Surrogate-model predictions

We ran surrogate DFT-HSE06 on Ge on Y's site next to interstitial C in cubic Y2O3 (Ia-3) and found that its binding energy (positive if they attract) (Ge_Y(+1) + C_i(-1) → Ge_Y–C_i(0)) is 1.86 eV.

When Si on the In site adjacent to Ca on the In site (SiIn–CaIn) in bixbyite indium oxide is calculated with ML-estimated DFT-HSE06, the binding energy (positive if they attract) (Fermi level at the conduction band's bottom) is 0.67 eV.

We ran ML-DFT-HSE06 on Ca on Ga's site next to Mg on Ga's site in β-Ga2O3 (C2/m) and found that its binding energy (positive if they attract) (Ca_Ga(-1) + Mg_Ga(-1) → Ca_Ga–Mg_Ga(-2)) is -0.47 eV.

We ran ML-DFT-HSE06 on a Ga self-interstitial adjacent to Al on the In site (Ga_i–Al_In) in CuAu-I ordered InGaAs2 (chemically ordered alloy) and found that its binding energy (positive if they attract) (Fermi level at the conduction band's bottom) is 0.31 eV.

When Lu on Si's site next to interstitial Fe in alpha-quartz SiO2 (P3221) is calculated with ML-DFT-HSE06, the binding energy (positive if they attract) (Lu_Si(-1) + Fe_i(0) → Lu_Si–Fe_i(-1)) is 0.52 eV.

We ran ML-estimated DFT-HSE06 on the vanadium interstitial adjacent to antisite As on the B sublattice in cubic boron arsenide and found that its binding energy (positive if they attract) (Fermi level at the conduction band's bottom) is 1.02 eV.

When Fe on Sc's site next to interstitial F in cubic Sc2O3 (Ia-3) is calculated with ML-predicted DFT-HSE06 (remark: shallow levels aren't counted), the transition level below conduction band (-1/-2) is 2.2 eV.

We ran ML-predicted DFT-HSE06 on Y on the Hf site adjacent to Ag on the Hf site (YHf–AgHf) in ferroelectric orthorhombic hafnium oxide and found that its binding energy (positive if they attract) (Ag_Hf(+1) + Y_Hf(-1) → Ag_Hf–Y_Hf(0)) is 0.71 eV.

We ran estimated DFT-HSE06 on Mo on Be's site next to Si on Be's site in wurtzite BeO (P63mc) (remark: shallow levels aren't counted) and found that its transition level above valence band (-3/-4) is 9.03 eV.

When P on the Si site adjacent to Ga on the Si site (PSi–GaSi) in β-silicon nitride is calculated with ML-DFT-HSE06, the binding energy (positive if they attract) (Ga_Si(-1) + P_Si(+1) → Ga_Si–P_Si(0)) is 0.75 eV.

When the F interstitial adjacent to an O vacancy (F_i–V_O) in monoclinic zirconia (P21/c) is calculated with ML-estimated DFT-HSE06, the binding energy (positive if they attract) (v_O(0) + F_i(-1) → v_O–F_i(-1)) is 0.75 eV.

We ran surrogate DFT-HSE06 on Sn on the Al site adjacent to O on the N site (SnAl–ON) in wurtzite aluminum nitride (P63mc) and found that its binding energy (positive if they attract) (O_N(+1) + Sn_Al(-1) → O_N–Sn_Al(0)) is 2 eV.

We ran surrogate DFT-HSE06 on Y on the La site adjacent to C on the La site (YLa–CLa) in hexagonal lanthanum oxide and found that its binding energy (positive if they attract) (C_La(-5) + Y_La(0) → C_La–Y_La(-5)) is 0.28 eV.

We ran estimated DFT-r2SCAN on Co migration by the interstitial mechanism in Cu2O (Pn-3m) (cuprite, charge +2) and found that its migration barrier is 0.55 eV.

We ran ML-DFT-HSE06 on Si on the Ga site adjacent to Cl on the N site (SiGa–ClN) in wurtzite gallium nitride (remark: shallow levels aren't counted) and found that its transition level above valence band (+3/+1) is 2.3 eV.

We ran surrogate DFT-HSE06 on substitutional Zn adjacent to substitutional In (ZnSi–InSi) in diamond cubic silicon and found that its binding energy (positive if they attract) (Fermi level at mid-gap) is 0.84 eV.

We ran estimated DFT-HSE06 on S on the O site adjacent to Hf on the Ti site (SO–HfTi) in rutile (titanium dioxide) and found that its binding energy (positive if they attract) (Hf_Ti(0) + S_O(+8) → Hf_Ti–S_O(+8)) is -0.03 eV.

When N on the S site adjacent to Hf on the Mo site (NS–HfMo) in 2H-molybdenum disulfide is calculated with surrogate DFT-HSE06, the binding energy (positive if they attract) (Hf_Mo(-1) + N_S(-1) → Hf_Mo–N_S(-2)) is -0.01 eV.

We ran ML-estimated DFT-HSE06 on Mg on Ce's site next to N on O's site in ceria (CeO2) (Fm-3m) and found that its binding energy (positive if they attract) (between neutral defects) is 2.61 eV.

We ran ML-predicted DFT-HSE06 on Mn on the Al site adjacent to F on the O site (MnAl–FO) in alpha-alumina and found that its binding energy (positive if they attract) (Fermi level at the conduction band's bottom) is 1.21 eV.

When Ta on the Ga site adjacent to P on the In site (TaGa–PIn) in IGZO (P2/m) (chemically ordered alloy) is calculated with ML-DFT-HSE06 (remark: shallow levels aren't counted), the transition level above valence band (+4/+2) is 2.26 eV.

We ran ML-estimated DFT-r2SCAN on Cu_i diffusion in HZO (Pc) (ordered ferroelectric, charge state 0) and found that its migration barrier is 1.18 eV.

We ran surrogate DFT-HSE06 on S on the Si site adjacent to P on the Si site (SSi–PSi) in 3C-silicon carbide (F-43m) and found that its binding energy (positive if they attract) (between neutral defects) is 0.35 eV.

We ran ML-predicted DFT-HSE06 on the K interstitial adjacent to the Be interstitial (K_i–Be_i) in 2H-tungsten diselenide and found that its binding energy (positive if they attract) (between neutral defects) is 0.24 eV.

We ran estimated DFT-HSE06 on a single vacancy adjacent to substitutional Ge (VC–GeC) in carbon (Fd-3m) and found that its binding energy (positive if they attract) (Ge_C(0) + v_C(0) → Ge_C–v_C(0)) is 6.32 eV.

We ran ML-estimated DFT-HSE06 on Sb on the Ge site adjacent to Na on the Ge site (SbGe–NaGe) in argutite (germanium dioxide) and found that its binding energy (positive if they attract) (Na_Ge(-2) + Sb_Ge(+1) → Na_Ge–Sb_Ge(-1)) is 1 eV.

We ran estimated DFT-r2SCAN on F migration by the interstitial mechanism in TiSi2 (Fddd) (C54) and found that its migration barrier is 0.81 eV.

When Mo on Si's site next to O on N's site in Si2N2O (Cmc21) is calculated with surrogate DFT-HSE06, the binding energy (positive if they attract) (Mo_Si(0) + O_N(+1) → Mo_Si–O_N(+1)) is 0.84 eV.

We ran estimated DFT-r2SCAN on Y_i diffusion in boron nitride (P63/mmc) (hexagonal, charge state +3) and found that its migration barrier is 0.7 eV.

We ran ML-predicted DFT-HSE06 on Fe migration by the interstitial mechanism in Y3Al5O12 (Ia-3d) (garnet, charge +2) and found that its migration barrier is 0.76 eV.

When Ga on Ge's site next to interstitial Ni in zinc-blende SiGe (F-43m) (an ordered alloy) is calculated with surrogate DFT-HSE06, the binding energy (positive if they attract) (Ga_Ge(-1) + Ni_i(+1) + h⁺ → Ga_Ge–Ni_i(+1)) is 0.64 eV.

We ran ML-DFT-HSE06 on the H interstitial adjacent to substitutional H (H_i–H_Ge) in diamond-cubic germanium (Fd-3m) and found that its binding energy (positive if they attract) (H_Ge(-3) + H_i(+1) → H_Ge–H_i(-2)) is 1.77 eV.